Rough figures, taken from calculations and perturbed at random

According to approximate DFT-HSE06, a vacancy–O defect pair (VN–ON) in hexagonal BN (remark: O_N–v_N can rearrange into a lower defect) has a binding energy E<sub>b</sub> for O<sub>N</sub><sup>+</sup> + V<sub>N</sub><sup>+</sup> → (O<sub>N</sub>-V<sub>N</sub>)<sup>2+</sup> (positive if bound) of -0.68 eV.